formula  space group  theory  result
Al(111) on BaO(001) (rock salt structure)  -  ML-r²SCAN+rVV10 with HSE06 band edges  n-type Schottky barrier height 0.4 eV
KCd2GaO4  I-42m  ML-DFT-r2SCAN  estimated electronic band gap 1.4 eV